Properties predicted by machine learning for possibly hypothetical materials:

Si$_{24.6}$Ti$_{6.7}$Y$_{2.4}$O$_{66.3}$ glass was studied in ML-r²SCAN+rVV10 (remark: a learned potential made the glass), where its formation energy equals -3.09 eV/atom.
Within ML-r²SCAN, CoBTe glass (atomic ratio Co:B:Te = 61:10:29) (remark: a learned potential made the glass) is found to have a formation energy of 0.11 eV/atom.